* Cu1 F15 K4 Sm3 in C2/m, monoclinic: ML-DFT-r2SCAN distance to the next valence band of its spin 0.827 eV